Estimates, from a fitted model

% Gd0.2Sr0.8Pd3C0.35: ML-estimated bulk modulus K = 140 GPa
% PbTi0.3Sn0.7O3: ML-estimated dielectric constant = 400
% LaSn2: ML-estimated average atomic volume = 28.2 Å³
% Pm La3BiO7: ML-estimated E_g = 2.86 eV
% La3Al4Cl: ML-estimated average atomic volume = 24.7 Å³
% BeIn1.99Sc0.01O4: ML-estimated thermal conductivity = 5.0 W m⁻¹ K⁻¹
% YNiAs: ML-estimated thermal conductivity = 13 W m⁻¹ K⁻¹
% Ge3B2O9: ML-estimated E_g = 6.16 eV
% LaNi0.3Co0.7SO: ML-estimated E_g = 0.94 eV
% Hg0.06Cd0.94Se: ML-estimated thermal conductivity = 4.1 W m⁻¹ K⁻¹
% CaInSn: ML-estimated Debye temperature θ_D = 214 kelvin
% Ca3La0.2Ga3.8O9: ML-estimated thermal conductivity = 4.1 W m⁻¹ K⁻¹